ML estimates for materials that may not exist:

ML-r²SCAN+rVV10 gives K4Sn2Te7 [C2/c] an energy of formation of -0.8 eV/atom.